Q: What does ML-r²SCAN+U and HSE06 give for monoclinic BaCo2(SO4)2 (P2_1/c)?
A: The static dielectric constant is 7.7.

Q: What does ML-DFT-r2SCAN give for orthorhombic HfMg2Ir2Au2O10 (P2_12_12)?
A: The hole mass is 4.2 m_e.

Q: What does ML-r²SCAN+rVV10 with HSE06 band edges give for monoclinic Zn2V2O7(021)/orthorhombic SiS2(100)?
A: The valence offset (film less substrate) is -1.63 eV.

Task: estimate the ML-DFT-r2SCAN result for MoNi6Pd (P42/mcm).
Answer: shear modulus 92 GPa

Task: estimate the ML-r²SCAN+rVV10 result for SrCaNb8Se16 (P3m1).
Answer: estimated band gap 0.00 eV

Q: What does ML-DFT-r2SCAN give for NbTe2 on AlGaN2(0001)?
A: The interface energy is 1.33 J/m².

Q: What does ML-r²SCAN+rVV10 give for orthorhombic Ca4Te3S (Cmmm)?
A: The mean electron effective mass is 0.40 electron masses.

Q: What does ML-r²SCAN+rVV10 give for bilayer Bi2S3 (remark: this method failed a lab check)?
A: The work of separation is 0.271 J/m².